{"formula": "Gd4SiC2O12", "sg": "P-1", "case": "temperature: 300", "xc": "ML-r2SCAN", "isotropic average of the lattice thermal conductivity tensor at 300 K without isotopic disorder (phonon Boltzmann equation, r2SCAN meta-GGA) [W/mK]": 2.21}
{"formula": "RhAsBr2", "sg": "C2/m, No. 12", "case": "temperature: 300", "xc": "ML-r2SCAN+rVV10", "isotropic average of the lattice thermal conductivity tensor at 300 K without isotopic disorder (phonon Boltzmann equation, r2SCAN meta-GGA) [W/mK]": 6.4}
{"formula": "La2Se2S", "sg": "C2/m", "case": "at 300 K", "xc": "ML-r2SCAN", "isotopically pure lattice thermal conductivity [W/mK]": 2.24}
{"formula": "Ag2Mn2O8", "sg": "P-1, No. 2", "case": "at 300 K", "xc": "ML-r2SCAN", "isotopically pure lattice thermal conductivity [W/mK]": 1.13}
{"formula": "BaSrHgO3", "sg": "Fmmm, No. 69", "case": "temperature: 300", "xc": "ML-r2SCAN", "isotropic average of the lattice thermal conductivity tensor at 300 K without isotopic disorder (phonon Boltzmann equation, r2SCAN meta-GGA) [W/mK]": 2.50}
{"formula": "Au2O(TeO3)2", "sg": "Pba2, No. 32", "case": "at 300 K", "xc": "ML-r2SCAN+rVV10", "isotopically pure lattice thermal conductivity [W/mK]": 3.6}
{"formula": "Mg10NiSnO12", "sg": "C2/m, No. 12", "case": "at 300 K", "xc": "ML-r2SCAN", "isotopically pure lattice thermal conductivity [W/mK]": 8.4}
{"formula": "TmMn2O5", "sg": "Pbam, No. 55", "case": "at 300 K", "xc": "ML-r2SCAN", "isotopically pure lattice thermal conductivity [W/mK]": 9.3}
{"formula": "Sm2SiO4Se", "sg": "Pbcm", "case": "at 300 K", "xc": "ML-r2SCAN", "isotopically pure lattice thermal conductivity [W/mK]": 2.76}
{"formula": "Rb2CoO3", "sg": "Cmce", "case": "at 300 K", "xc": "ML-r2SCAN+U", "isotopically pure lattice thermal conductivity [W/mK]": 1.41}
{"formula": "Cd2GeSiN4", "sg": "Pc, No. 7", "case": "temperature: 300", "xc": "ML-r2SCAN", "isotropic average of the lattice thermal conductivity tensor at 300 K without isotopic disorder (phonon Boltzmann equation, r2SCAN meta-GGA) [W/mK]": 22.1}
{"formula": "Sc2Si4O11", "sg": "P-1, No. 2", "case": "at 300 K", "xc": "ML-r2SCAN", "isotopically pure lattice thermal conductivity [W/mK]": 4.0}
{"formula": "Hg3BeTe4", "sg": "P-43m, No. 215", "xc": "ML-r2SCAN", "isotropic average of the lattice thermal conductivity tensor at 300 K without isotopic disorder (phonon Boltzmann equation, r2SCAN meta-GGA) [W/mK]": 0.80}
{"formula": "La6BO6As3", "sg": "Cmc21, No. 36", "case": "temperature: 300", "xc": "ML-r2SCAN", "isotropic average of the lattice thermal conductivity tensor at 300 K without isotopic disorder (phonon Boltzmann equation, r2SCAN meta-GGA) [W/mK]": 2.25}
{"formula": "Rb3NpAg2H2S7", "sg": "P1, No. 1", "case": "at 300 K", "xc": "ML-r2SCAN+rVV10", "isotopically pure lattice thermal conductivity [W/mK]": 0.53}
{"formula": "Y4Ga2O9", "sg": "P21/c, No. 14", "case": "at 300 K", "xc": "ML-r2SCAN+rVV10", "isotopically pure lattice thermal conductivity [W/mK]": 2.45}
{"formula": "Cd28GeTe7Se8S17", "sg": "P21", "xc": "ML-r2SCAN", "isotropic average of the lattice thermal conductivity tensor at 300 K without isotopic disorder (phonon Boltzmann equation, r2SCAN meta-GGA) [W/mK]": 1.87}
{"formula": "pyrochlore samarium zirconate", "case": "at 300 K", "xc": "ML-r2SCAN", "isotopically pure lattice thermal conductivity [W/mK]": 1.70}
{"formula": "Cs3Ac(AsO4)2", "sg": "P-3m1, No. 164", "case": "at 300 K", "xc": "ML-r2SCAN", "isotopically pure lattice thermal conductivity [W/mK]": 0.74}
{"formula": "BaGaON", "sg": "Pca21, No. 29", "case": "temperature: 300", "xc": "ML-r2SCAN", "isotropic average of the lattice thermal conductivity tensor at 300 K without isotopic disorder (phonon Boltzmann equation, r2SCAN meta-GGA) [W/mK]": 2.81}
{"formula": "MoMn2P12", "sg": "C2/c, No. 15", "case": "at 300 K", "xc": "ML-r2SCAN+rVV10", "isotopically pure lattice thermal conductivity [W/mK]": 35}
{"formula": "Hg2As3I", "sg": "I-4m2, No. 119", "case": "at 300 K", "xc": "ML-r2SCAN+rVV10", "isotopically pure lattice thermal conductivity [W/mK]": 0.83}
{"formula": "K2HPO3", "sg": "P21/c, No. 14", "case": "at 300 K", "xc": "ML-r2SCAN", "isotopically pure lattice thermal conductivity [W/mK]": 0.90}
{"formula": "Y3Mg3GaSeO12", "sg": "P-1, No. 2", "case": "at 300 K", "xc": "ML-r2SCAN", "isotopically pure lattice thermal conductivity [W/mK]": 5.6}
{"formula": "Sr2PbS4", "sg": "P21, No. 4", "case": "temperature: 300", "xc": "ML-r2SCAN", "isotropic average of the lattice thermal conductivity tensor at 300 K without isotopic disorder (phonon Boltzmann equation, r2SCAN meta-GGA) [W/mK]": 0.69}
{"formula": "GdHfTiInO6", "sg": "Pnma, No. 62", "case": "at 300 K", "xc": "ML-r2SCAN+U", "isotopically pure lattice thermal conductivity [W/mK]": 1.83}
{"formula": "Ba4CaZr5O15", "sg": "P4/mmm, No. 123", "xc": "ML-r2SCAN", "isotropic average of the lattice thermal conductivity tensor at 300 K without isotopic disorder (phonon Boltzmann equation, r2SCAN meta-GGA) [W/mK]": 3.17}
{"formula": "VGa2S3Cl3", "sg": "P1", "case": "at 300 K", "xc": "ML-r2SCAN+rVV10", "isotopically pure lattice thermal conductivity [W/mK]": 3.6}
{"formula": "Rb3AsS3", "sg": "P213, No. 198", "case": "temperature: 300", "xc": "ML-r2SCAN+rVV10", "isotropic average of the lattice thermal conductivity tensor at 300 K without isotopic disorder (phonon Boltzmann equation, r2SCAN meta-GGA) [W/mK]": 0.34}
{"formula": "vanadium pentoxide", "sg": "P1, No. 1", "case": "at 300 K", "xc": "ML-r2SCAN+U", "isotopically pure lattice thermal conductivity [W/mK]": 3.15}
{"formula": "BaNbO2N", "sg": "P4mm, No. 99", "case": "at 300 K", "xc": "ML-r2SCAN", "isotopically pure lattice thermal conductivity [W/mK]": 9.3}
{"formula": "BiAl(ScO3)2", "sg": "R-3, No. 148", "case": "temperature: 300", "xc": "ML-r2SCAN", "isotropic average of the lattice thermal conductivity tensor at 300 K without isotopic disorder (phonon Boltzmann equation, r2SCAN meta-GGA) [W/mK]": 4.7}